Neural-network predictions (not calculations).

With ML-r²SCAN, we obtain for amorphous SiO2/HfO2 with an oxide layer of 75% Pb and 25% Ga (remark: a learned potential made the glass; this method failed a lab check; the HfO2 is largely crystalline) a ΔVt of -0.769 V.
With ML-r²SCAN+rVV10, we obtain for B–Mg–Si–O–N glass (25.4 at.% B, 14.5 at.% Mg, 5.5 at.% Si, 36.6 at.% O and 18 at.% N) (remark: a learned potential made the glass) a Young modulus of 90 GPa.
With ML-r²SCAN+rVV10, we obtain for Ba2ZrSe4 [P21] (remark: without LO-TO splitting) a highest-frequency Γ mode without LO–TO splitting of 277 1/cm.
Calculations on the LiF(001) (rock salt structure)–Pb(001) interface with ML-r²SCAN+rVV10 with HSE06 band edges yield a φBn of 6.08 eV.